Surrogate-model predictions

zinc-blende gallium monophosphide, v<sub>P</sub>-mediated F<sub>P</sub> diffusion, charge state +1; ML-predicted r2SCAN meta-GGA; migration barrier 2.61 eV
wurtzite gallium mononitride, Sb–Be complex (Sb<sub>Ga</sub>–Be<sub>i</sub>); estimated HSE06 hybrid DFT (remark: shallow levels aren't counted); trap level E<sub>t</sub> − E<sub>v</sub> (+4/+2) 2.4 eV
calcium difluoride (space group Fm-3m), As–Sr complex (AsF–SrCa); surrogate HSE06 hybrid DFT; binding energy for As<sub>F</sub><sup>-2</sup> + Sr<sub>Ca</sub><sup>0</sup> -> (As<sub>F</sub>–Sr<sub>Ca</sub>)<sup>-2</sup> (energy cost of separating the pair) 0.41 eV
wurtzite AlN (space group P63mc), Cl on N's site next to interstitial Fe; ML-estimated HSE06 hybrid DFT; binding energy for Cl<sub>N</sub><sup>+2</sup> + Fe<sub>i</sub><sup>+2</sup> -> (Cl<sub>N</sub>–Fe<sub>i</sub>)<sup>+4</sup> (energy cost of separating the pair) -2.01 eV